Surrogate-model predictions

Formula & Space group & Case & Theory & Result \\
\hline
β-Ga2O3 & - & P_O-V_Ga pair & ML-predicted HSE06 & fixed-charge binding energy for P_O(+1) + v_Ga(-3) → P_O–v_Ga(-2) 2.27 eV \\
monoclinic ZrO2 & - & In_Zr-W_Zr pair & surrogate HSE06 & binding energy with the Fermi level at the host's own trapped hole's level 0.01 eV \\
bixbyite In2O3 & - & first-neighbour pair formed by Na at an interstitial site and the W_In substitutional defect & surrogate HSE06 & neutral binding energy -0.61 eV \\
monoclinic HfO2 & P21/c & interstitial N directly beside the N-on-O substitution & ML-predicted HSE06 & fixed-charge binding energy for N_O(-1) + N_i(+1) → N_O–N_i(0) 1.54 eV \\
α-Al2O3 & - & Fe interstitial next to a single B atom replacing Al & surrogate HSE06 & complex binding energy, B_Al(-1) + Fe_i(0) → B_Al–Fe_i(-1) 1.83 eV \\
4H-SiC & - & nearest-neighbor pair of a Co atom at an interstitial site and Ti on the Si site & surrogate HSE06 & complex binding energy, Ti_Si(0) + Co_i(+1) → Ti_Si–Co_i(+1) 0.53 eV \\
wurtzite GaN & - & nearest-neighbor pair of Mo on the Ga site and Cd in place of one Ga atom & surrogate HSE06 & binding energy when E_F lies at the valence band's top 0.95 eV \\
zinc-blende InP & - & nearest-neighbour pair of Ta occupying one In site and the Zn-on-In substitution & ML-predicted HSE06 & binding energy of the complex formed via Ta_In(+1) + Zn_In(-1) → Ta_In–Zn_In(0) 0.32 eV \\
HfSiO4 & I41/amd & Mg on Hf's site next to interstitial H & ML-predicted HSE06 & binding energy (positive if they attract) (Mg_Hf(-2) + H_i(-1) → Mg_Hf–H_i(-3)) -0.81 eV \\
BN & F-43m & S-on-N substitution in the first coordination shell of Sc on the B sublattice & ML-predicted HSE06 & pair binding energy for a Fermi level at mid-gap -0.4 eV \\
α-quartz SiO2 & P3221 & complex of Ba replacing a Si atom and N replacing an O atom & ML-predicted HSE06 & neutral binding energy 2.79 eV \\
A-type La2O3 & - & Zn replacing a La atom beside Zn substituting for La & estimated HSE06 & defect-pair binding energy for Zn_La(+1) + Zn_La(+1) → Zn_La–Zn_La(+2) 0.91 eV \\
Hf0.5Zr0.5O2 in hafnia's polar orthorhombic form, with Hf and Zr in alternate (001) planes & - & complex of phosphorus substituting for oxygen and yttrium substituting for hafnium & ML-HSE06 & complex binding energy for total charge +4 1.02 eV \\
bulk 2H-MoS2 & - & complex of Al replacing a Mo atom and a K interstitial & ML-estimated HSE06 & complex binding energy, Al_Mo(-3) + K_i(+1) → Al_Mo–K_i(-2) 1.36 eV \\
zinc-blende GaSb & - & In at a site normally held by Ga immediately neighbouring I at a site normally held by Sb & ML-HSE06 & binding energy (positive if they attract) (I_Sb(0) + In_Ga(0) → I_Sb–In_Ga(0)) 0.29 eV \\
wurtzite AlN & - & B_Al-Mn_i complex & surrogate HSE06 & binding energy (positive if they attract) (B_Al(0) + Mn_i(-1) → B_Al–Mn_i(-1)) 1.28 eV \\
litharge-type SnO & - & complex of an Al_Sn substitution and an extra, interstitial beryllium atom & surrogate HSE06 & binding energy of the neutral pair 1.28 eV \\
zinc-blende GaAs & F-43m & Zr_Ga-V_As pair & surrogate HSE06 & reaction energy gain for Zr_Ga(+1) + v_As(+1) → Zr_Ga–v_As(+2) 0.19 eV \\
β-Si3N4 & - & Nb at a site normally held by Si and a vacancy on the Si sublattice side by side & surrogate HSE06 & binding energy of the -1 complex 2.5 eV \\
wurtzite ZnO & P63mc & Ge on Zn's site next to interstitial Mn & ML-estimated HSE06 & pair binding energy for a Fermi level at mid-gap -0.94 eV \\
cubic diamond (C) & - & Cu interstitial paired with P substituting for C at nearest-neighbour distance & estimated HSE06 & binding energy for P_C(+1) + Cu_i(+1) → P_C–Cu_i(+2) -1.3 eV \\
crystalline InGaZnO4, with Ga and Zn ordered in rows & - & single K interstitial with Li at a site normally held by In as its nearest neighbour & ML-predicted HSE06 & binding energy for E_F pinned at mid-gap 1.41 eV \\
Si2N2O & Cmc21 & complex of a missing N atom and a H atom at an interstitial site & estimated HSE06 & neutral-state association energy 4.28 eV \\
rhombohedral LaAlO3 & - & nearest-neighbor pair of Ti replacing an Al atom and a Ti_Al substitution & ML-predicted HSE06 & pair binding energy at total charge +1 0.13 eV \\